# ML estimates (not calculations)

[ML-r2SCAN+rVV10] La5PdTe4 [I4/mmm]: minimum unscreened ħω_p over polarizations = 1.61 eV
[ML-DFT (r2SCAN)] Ca2MnAl4Ge2 [I4/mmm]: minimum unscreened ħω_p over polarizations = 1.55 eV
[ML-DFT (r2SCAN)] SmPdSb [P63/mmc]: minimum unscreened ħω_p over polarizations = 1.31 eV
[ML-DFT (r2SCAN)] HfNiLi [Imma]: minimum unscreened ħω_p over polarizations = 3.13 eV
[ML-DFT (r2SCAN)] V4Cu3Sn2Ir3W3 [P-4]: minimum unscreened ħω_p over polarizations = 1.40 eV
[ML-DFT (r2SCAN)] Sc4Co2AgGa [R-3m]: minimum unscreened ħω_p over polarizations = 3.27 eV
[ML-DFT (r2SCAN)] CrNbGe [I4/mmm]: minimum unscreened ħω_p over polarizations = 2.27 eV
[ML-DFT (r2SCAN)] SrNi10Sb6 [Pnma]: minimum unscreened ħω_p over polarizations = 1.72 eV